Calculated results with some random noise added

Formula; Symmetry; System; Method; Remark; Result
4H-SiC; -; first-neighbour pair formed by a vacancy on the Si sublattice and one Ti atom in place of a host Si atom; approximate HSE06; "Ti_Si–v_Si(+1) can rearrange into a lower defect; Ti_Si–v_Si(0) can rearrange into a lower defect; Ti_Si–v_Si can rearrange into a lower defect"; transition level above valence band (+1/0) -0.16 eV
hexagonal La2O3; -; complex of the V_La defect and an empty O lattice site at nearest-neighbour separation; approximate HSE06; -; E(-2/-3) − E_VBM 4.92 eV
zircon (ZrSiO4); -; N on the O sublattice paired with one La atom in place of a host Zr atom at nearest-neighbour distance; approximate HSE06; "La_Zr–N_O(+4) may not be converged; La_Zr–N_O(+3) may not be converged; the host may rearrange around La_Zr–N_O(+3); the host may rearrange around La_Zr–N_O(+4)"; E(+4/+3) − E_VBM 1.37 eV
Si2N2O; Cmc21; complex of an extra H atom between lattice sites and a vacant Si site at nearest-neighbour separation; approximate HSE06; "the host may rearrange around v_Si–H_i(+1); the host may rearrange around v_Si–H_i(-1)"; +1/-1 charge-state transition energy above the VBM 2.38 eV
m-HfO2; -; In in place of one Hf atom paired with N replacing an O atom; approximate HSE06; -; +4/+3 level, VBM-referenced 0.9 eV
HfZrO4; Pc; fluorine at an oxygen site beside carbon on the oxygen site, an ordered alloy; approximate HSE06; -; -1/-2 thermodynamic level (from VBM) 5.88 eV
silicon; -; Au on Si's site next to interstitial Na; approximate HSE06; -; ε(+1/0) referenced to the valence band edge -0.09 eV
InGaZnO4; P2/m; Si_Ga-V_Ga complex, an ordered alloy; approximate HSE06; "the host may rearrange around Si_Ga–v_Ga(+1); Si_Ga–v_Ga can rearrange into a lower defect"; transition level for +1/-2 relative to the VBM 1.76 eV